RuO₂/Si(100) metal-semiconductor junction, with N segregated at the interface by ML-r2SCAN with HSE06 band edges (remark: this method failed a lab check) → electron barrier height 0.55 eV